## amorphous Sb19Se49S32
ML-r2SCAN results
remark: a learned potential made the glass
static dielectric constant: 13.4

## a-As46Si35Sb19
ML-r2SCAN results
remark: a learned potential made the glass
static dielectric constant: 18.2